The neutral Va(S) defect in NiP₂S₆ [C2/c] (at the S-rich extreme) was studied in ML-r²SCAN+U, where its formation energy equals 0.93 eV.